Approximate values: calculated results with some random noise added.

The value we adopt for the approximate r2SCAN+rVV10 with HSE06 band edges electron barrier from the lower sheet into the upper of WSeTe on BiTeI (remark: unreliable, as it has next to no gap) is about 1.73 eV.
The approximate r2SCAN energy relative to the main interface site (in place of As, in the second atomic layer of AlAs) for Bi in place of As at the interface of AlAs on GaAs(001) (1.56×10¹⁴ per cm²) is about 0.41 eV.
Estimated electron barrier for a film of Hf$_{5}$Ga$_{3}$ on Si (110) (remark: this method failed its lab check) (approximate r2SCAN with HSE06 band edges): 0.45 eV.
As for a solid solution of nitrogen in silver at a temperature of 400 K, the free energy of segregation to grain boundaries with approximate r2SCAN comes out at -0.04 eV.
For the migration barrier (in all three dimensions) of Si migration by the vacancy mechanism in InP (F-43m, zinc-blende, on In's site, paired with a vacancy of In, charge -2), approximate HSE06 yields about 2.54 eV.
For the Ga-C pair (Ga$_{\mathrm{Al}}$–C$_{\mathrm{O}}$) in α-Al$_{2}$O$_{3}$, the metastable transition level below conduction band (+2/+1) at the approximate HSE06 level of theory is about 4.69 eV.
Approximate r2SCAN predicts the free energy of segregation to grain boundaries for Ga in Mo at 700 K to be -0.54 eV.
In the approximate r2SCAN description of S hopping between interstitial positions in β-Ga$_{2}$O$_{3}$ (q=0), the upper bound on the migration barrier (in all three dimensions) is about 2.2 eV.
Within the approximate r2SCAN+rVV10 with HSE06 band edges approximation, the electron barrier from the lower sheet into the upper for a bilayer with MoTeSe on top of SnS$_{2}$ takes the value 0.60 eV.
Here the binding energy (positive if they attract) (between neutral defects) for the Ga-Ca pair (Ga$_{\mathrm{i}}$–Ca$_{\mathrm{Ga}}$) in beta-Ga$_{2}$O$_{3}$ (C2/m) is given by approximate HSE06 as about 4.33 eV.
With approximate r2SCAN with HSE06 band edges, the electron barrier for a film of W$_{2}$B on Ge (100) (remark: this method failed its lab check) is about 0.84 eV.
